Output of a DFT surrogate for possibly hypothetical materials

formula & theory & remark & Schottky barrier Φ_p [eV] \\
\hline
film of α-W(110) on CuBSe₂(110) & ML-r²SCAN+rVV10 with HSE06 band edges & this method failed a lab check & 1.04 \\